Surrogate-model predictions

With surrogate r²SCAN+rVV10, we obtain for the PdCu3(110)/Cs(100) interface a work per unit area to separate the interface into two free surfaces of 1.13 J m⁻².

Calculations on the Co2AlSi2(11-20)/CdZnTe2(001) [zincblende (100)] interface with surrogate r²SCAN+rVV10 (remark: this method failed a lab check: work of separation) yield a work per unit area to separate the interface into two free surfaces of 0.91 J m⁻².

Calculations on the MnPt(101)/BaSiO3(001) interface with surrogate r²SCAN+rVV10 (remark: this method failed a lab check: work of separation) yield a work per unit area to separate the interface into two free surfaces of 0.94 J m⁻².

Calculations on Fm-3m PbSe(100) on R-3m RbSmS2(10-14) with surrogate r²SCAN+rVV10 yield a work per unit area to separate the interface into two free surfaces of 0.72 J m⁻².

Calculations on the bcc W(110)/VB(010) interface with surrogate r²SCAN+rVV10 yield a work per unit area to separate the interface into two free surfaces of 6.5 J m⁻².

With surrogate r²SCAN+rVV10, we obtain for Fm-3m SrSe(100) on Fm-3m BaTe(100) a work per unit area to separate the interface into two free surfaces of 0.36 J m⁻².

Calculations on the Ti5Al2C3(0001)/BaPd(010) interface with surrogate r²SCAN+rVV10 yield a work per unit area to separate the interface into two free surfaces of 1.92 J m⁻².

Calculations on the ZrSi2(001)/CsAgO(110) interface with surrogate r²SCAN+rVV10 (remark: this method failed a lab check: work of separation) yield a work per unit area to separate the interface into two free surfaces of 1.05 J m⁻².